SrLu2F8 (C2/m, #12) was studied in ML-HSE06, where its predicted electronic band gap equals 9.48 eV. Ti3Al2O (P4_132, #213) was studied in ML-r2SCAN, where its E_f equals -1.28 eV/atom. a crystalline Cu electrode on a-HfSiO4 was studied in ML-r2SCAN (remark: a learned potential made the glass), where its W_sep (unrelaxed) equals 0.44 J/m^2. a Ti3Mo electrode on a-Al2O3 was studied in ML-r2SCAN (remark: a learned potential made the glass), where its W_sep (unrelaxed) equals 3.70 J/m^2. Within ML-r2SCAN, the (01-12) surface of BaMgS2 (R-3c) is found to have a VBM depth below vacuum of 4.45 eV. Within ML-r2SCAN, K2Ta2GeB4O14 (Pmn2_1, #31) is found to have an average electron effective mass of 1.74 m0. The phosphorus self-interstitial in Ce2Lu3P3Br4O14 (P2_1, #4) was studied in ML-DD-RSH-CAM (remark: further charges may be stable), where its (+/0) thermodynamic transition level above the valence band edge equals 3.91 eV. Within ML-r2SCAN+D3, amorphous As25Sb21Se54 (remark: a learned potential made the glass) is found to have a predicted band gap excluding tail states of 1.53 eV.